Estimates, from a fitted model

For each compound: ML-estimated volume per atom [Å³]; ML-estimated bulk modulus [GPa]; ML-estimated shear modulus [GPa]; ML-estimated heat of formation [eV/at.]
K$_{5}$SnP$_{3}$: 31 21.8 10.5 -0.53
CuNiS$_{2}$: 16.1 90 27.5 -0.40
Lu$_{26}$Ru$_{8}$Mg$_{9}$: 24 70 32.9 -0.31
Li$_{2}$SeO$_{3}$ [R3c]: 11.8 39.1 23.2 -1.76
SrCdSb$_{2}$: 30 41.4 22.1 -0.64
PAu$_{2}$Se$_{3}$: 24 29.3 12.5 -0.07
EuSn$_{2}$Au$_{2}$: 24 71 20.8 -0.57
DyCuSi$_{0.5}$Sn$_{0.5}$: 19.7 88 56 -0.64
RbAsF$_{4}$: 18.4 11.9 7.5 -2.50
SrTeMo2O9: 14.0 55 26.6 -2.09
BaNaScS$_{3}$: 23 51 30.9 -2.13
Os7H8BBrS3: 12.1 99 36.5 -0.19
Cd$_{6}$H$_{11}$N$_{2}$Cl$_{13}$O$_{6}$: 16.7 22.2 9.4 -1.04
CsBa$_{2}$AsH$_{4}$O$_{6}$: 15.5 30.0 13.2 -1.88
CeH6K2N3: 13.0 27.0 15.1 -0.60
Na$_{2}$Tm$_{2}$Gd$_{2}$WO$_{10}$: 13.1 126 59 -3.18
GaH$_{2}$ [Fm$\bar{3}$m]: 13.1 15.0 10.3 0.08
HgH$_{6}$C$_{6}$S$_{2}$F$_{2}$O: 12.3 11.3 5.2 -0.32
Ge2RuI2O3: 23 24.4 16.2 -1.11
Na$_{2}$LaO$_{3}$: 14.9 73 38.4 -2.51
H9Sc0.15Al4.85Cl3O2: 14.7 18.6 14.7 -1.00
RbZrF$_{5}$: 15.9 27.6 15.8 -3.79
CeSi$_{3}$NbO$_{10}$: 13.0 116 56 -3.23
LiCo$_{2}$P$_{2}$: 12.5 92 67 -0.65